ML-r²SCAN+rVV10 with HSE06 band edges gives the NiTe2–1L-WS2 interface (remark: this method failed a lab check) an electron barrier of 0.84 eV. ML-r²SCAN+rVV10 with HSE06 band edges predicts that the TaC(100)–1L-MoS2 interface (remark: this method failed a lab check) has an electron barrier of 0.20 eV. ML-r²SCAN+rVV10 with HSE06 band edges predicts that the Ti(0001)–1L-PtS2 interface (remark: this method failed a lab check) has an electron barrier of 1.95 eV. ML-r²SCAN+rVV10 with HSE06 band edges predicts that the VSe2–1L-α-In2Se3 (tetrahedral In down) interface (remark: this method failed a lab check) has an electron barrier of 1.12 eV. ML-r²SCAN+rVV10 with HSE06 band edges gives monolayer InSe on Ir(111) (remark: this method failed a lab check) an electron barrier of 0.55 eV. ML-r²SCAN+rVV10 with HSE06 band edges gives the TaC(100)–1L-PtSe2 interface (remark: this method failed a lab check) an electron barrier of 0.58 eV. ML-r²SCAN+rVV10 with HSE06 band edges gives the TiTe2–1L-SnS interface (remark: this method failed a lab check) an electron barrier of 1.72 eV. ML-r²SCAN+rVV10 with HSE06 band edges gives monolayer PtTe2 on NbC(100) (remark: this method failed a lab check) an electron barrier of 0.50 eV. ML-r²SCAN+rVV10 with HSE06 band edges predicts that the ZrSiTe–1L-MoS2 interface (remark: this method failed a lab check) has an electron barrier of 0.81 eV. ML-r²SCAN+rVV10 with HSE06 band edges gives the ZrN(100)–1L-ZrS2 interface (remark: this method failed a lab check) an electron barrier of 0.29 eV. ML-r²SCAN+rVV10 with HSE06 band edges predicts that monolayer GeSe on HfSiS (remark: this method failed a lab check) has an electron barrier of 1.40 eV. ML-r²SCAN+rVV10 with HSE06 band edges predicts that the VS2–1L-phosphorene interface (remark: this method failed a lab check) has an electron barrier of 1.28 eV. ML-r²SCAN+rVV10 with HSE06 band edges gives the HfN(100)–1L-MoSSe (S side down) interface (remark: this method failed a lab check) an electron barrier of 0.36 eV. ML-r²SCAN+rVV10 with HSE06 band edges predicts that the Cu(100)–1L-SnO interface (remark: this method failed a lab check) has an electron barrier of 1.59 eV. ML-r²SCAN+rVV10 with HSE06 band edges predicts that the TaN(100)–1L-SnO interface (remark: this method failed a lab check) has an electron barrier of 1.52 eV. ML-r²SCAN+rVV10 with HSE06 band edges gives the Ru(0001)–1L-WSSe (S side down) interface (remark: this method failed a lab check) an electron barrier of 0.66 eV.